## Ag₂MgCrS₄ (I4̄2m)
ML-DFT-r2SCAN results
mh*: 1.43 m0

## YIn in contact with GaSb (001)
ML-r²SCAN with HSE06 band edges results
remark: this method failed a lab check
electron injection barrier: 0.11 eV

## amorphous SiO2/HfO2 with an oxide layer of 75% Lu and 25% Ce
ML-DFT-r2SCAN results
remark: a learned potential made the glass; this method failed a lab check; the HfO2 is largely crystalline
threshold-voltage change (ΔVTH): -0.321 V

## Zn₄Ga₃Al(010) surface (C2/m)
ML-DFT-r2SCAN results
work function Φ: 4.36 eV

## P-3m1 ZrTe2(0001) on P-4m2 AlGaAs2(100) [zincblende (110)]
ML-r²SCAN+rVV10 with HSE06 band edges results
remark: this method failed a lab check
electron injection barrier: 1.28 eV

## Zn2SeS (P3m1), Se on Zn's site
ML-r²SCAN+rVV10 with HSE06 band edges results
remark: further charges may be stable
charge-state transition level (+1/0) referenced to the VBM: 0.64 eV

## LuTaO4 (I41/a), interstitial Lu
ML-r²SCAN with HSE06 band edges results
remark: further charges may be stable
charge-state transition level (+1/0) referenced to the VBM: 4.79 eV

## Hf₂Sb₃O(201̄) surface (Cm)
ML-DFT-r2SCAN results
r²SCAN adsorption energy of NH₃: -1.13 eV

## C18H20TlBr4O6 (P-1), (1-11) surface, from the bulk band edges
ML-DFT-HSE06 results
ionization potential (IP): 6.28 eV

## Ge₃₀Si₇₀ glass (density 2.384 g/cm³)
ML-r²SCAN+rVV10 results
remark: a learned potential made the glass
tensile modulus: 113 GPa

## Y (0001)/single-layer phosphorene
ML-r²SCAN+rVV10 results
ideal work of separation (unrelaxed): 3.87 J/m2

## La₆ZnMo₁₆Au (P4/mmm)
ML-DFT-r2SCAN results
formation energy from the elements: 0.04 eV/atom

## SiO₂-SrO-P₂O₅ glass (molar ratio 75:20.8:4.2)
ML-r²SCAN with HSE06's shift results
remark: a learned potential made the glass; this method failed a lab check
predicted Tauc bandgap Eg: 6.76 eV

## CaNiIrP2 (I-4m2), (100) surface
an ML model of the study of adsorption in HSE06+D4 (starting from r²SCAN's structures) results
H adsorption energy (HSE06+D4): -0.51 eV

## Ti₂CN (I4₁/amd), neutral C monovacancy (VC), μ_C at the C-rich limit
ML-DFT-r2SCAN results
formation energy: 0.95 eV

## Pd (001) in contact with orthorhombic perovskite-structured SrHfO₃ (001)
ML-r²SCAN+rVV10 with HSE06 band edges results
electron injection barrier: 2.69 eV

## CaTcBr₆ (C2/m)
ML-DFT-HSE06 results
predicted energy gap: 2.50 eV

## SnC₅SeNH₄SCl (P1̄)
ML-r²SCAN+rVV10 results
mh*: 2.69 m0

## Zn (Fm-3m), (311) surface
ML-DFT-r2SCAN results
r²SCAN adsorption energy of CH₃: 1.05 eV

## Zr₅Al (Cmmm)
ML-r²SCAN+rVV10 results
shear modulus μ: 41.1 GPa

## SiO₂-Ta₂O₅-Na₂O glass (molar ratio 92.5:3.8:3.8)
ML-r²SCAN+rVV10 results
remark: a learned potential made the glass
tensile modulus: 64 GPa

## ZnO-SnO₂-Ga₂O₃-Sc₂O₃ glass (molar ratio 42.7:35.4:11.6:10.4)
ML-DFT-r2SCAN results
remark: a learned potential made the glass
total dielectric constant (electronic + ionic): 14.7

## Mn₁₀H₁₂Br₁₀S₈(121) surface (P1̄), from the bulk band edges
ML-r²SCAN+rVV10 results
ionization potential (IP): 5.92 eV

## Ba5O(PO4)3 (P63/m), (0001) surface
ML-RPBE results
E_ads(O) from RPBE: 2.20 eV

## PdBi₂/single-layer SnO
ML-r²SCAN+rVV10 results
ideal work of separation (unrelaxed): 0.25 J/m2

## Ac₂PrTi₃Sb₃O₁₅(101̄) surface (P2)
ML-r²SCAN+rVV10 results
surface formation energy: 1.07 J/m2

## Ba2CoSiNi2O7 (P4/mmm)
ML-r²SCAN+U and HSE06 results
total (electronic + ionic) dielectric constant: 12.8

## Lu₃O₄ (C2/c), neutral Lu monovacancy (VLu), μ_Lu at the Lu-rich limit
ML-r²SCAN+rVV10 results
formation energy: 2.72 eV

## CuAu (101) in contact with Ti-terminated aluminium diboride-structured TiB₂ (0001)
ML-r²SCAN+rVV10 results
remark: this method failed a lab check
work of separation (WoS): 4.26 J/m2

## Ba₃SnO (100) contact on Lu₂Si₂O₇ (110)
ML-r²SCAN+rVV10 with HSE06 band edges results
remark: this method failed a lab check
electron injection barrier: 1.42 eV

## AgCuIn₂S₄ (P2₁)
ML-r²SCAN+rVV10 results
B0: 67 GPa

## La12Zn4SbTe3 (Cmmm)
ML-r²SCAN+rVV10 results
B0: 48.6 GPa